Estimates, from a fitted model

# ML-estimated average atomic volume [Å³ per atom]; ML-estimated formation enthalpy [eV/atom]; ML-estimated bulk modulus [GPa]
Sr6Rb3N5 (space group P42mc, tetragonal) | 26 -0.45 36.6
Rb5Mo21Se23 (space group P63/m, hexagonal) | 24 -0.74 31.9
EuH12I3O6 | 14.2 -1.1 17.0
Ca2MgTeO6 | 11.6 -2.7 142
MgBeBi2 | 25 -0.07 40.6
Bi2HF17 | 14.7 -1.3 11.1
Cs3Tm2I4Br13 (space group Pn-3, cubic) | 38 -1.4 9.8
Cs2Ge2O5 | 20 -2.0 33.8
GeBrO | 23 -1.3 17.3
P2Tl4O11 | 13.2 -1.5 92
TmAl3Ni2 | 15.7 -0.65 120
Ba5Mg0.03Si2.97H22 | 12.6 -0.37 31.7
Na2SiCd | 25 -0.10 29.9
Br6Pb3.97Sn0.03Se | 31 -0.9 23.5
Ca3S4 | 23 -2.0 54
GeP2H17Zr6Cl3O2 | 12.6 -0.9 39.7
Sr3LiIn3P4S18 | 23 -1.0 34.3
Ag2H12C3Se3Br2N6 | 13.8 -0.16 14.2
Mn3SeGe | 15.7 -0.32 72
YbNb2Sn | 21 -0.36 117
EuAlCu5 | 15.6 -0.21 88
V3P2H3O11 (space group Pbcn, orthorhombic) | 10.1 -2.2 74
Al7C3As3 | 15.4 -0.41 112
V0.7SnP0.3HO4 (space group P21/c, monoclinic) | 11.6 -2.0 73